Q: What does ML-r²SCAN and r²SCAN+rVV10 give for AgHg2GaSe4 (I-42m)?
A: The electronic permittivity is 11.

Task: estimate the ML-r²SCAN and r²SCAN+rVV10 result for ZrP2Se6 (Fdd2, no. 43).
Answer: electronic permittivity 6.1

Task: estimate the ML-r²SCANh result for Na2CaP4O12 (P21/m, no. 11).
Answer: electronic permittivity 2.3

Task: estimate the ML-HSE06 result for Ga2B2TeSeF12 (P21, no. 4).
Answer: electronic permittivity 2.5

Q: What does ML-HSE06 give for Ca5N2S2 (C2/m, no. 12)?
A: The electronic permittivity is 4.8.

Task: estimate the ML-HSE06 result for CaTb2S4 (I-42d).
Answer: electronic permittivity 6.4

Task: estimate the ML-r2SCAN result for Cs3HgH5 (I4/mcm, no. 140).
Answer: electronic permittivity 3.1

Q: What does ML-HSE06 give for YSc(PO4)2 (I-4m2, no. 119)?
A: The electronic permittivity is 3.2.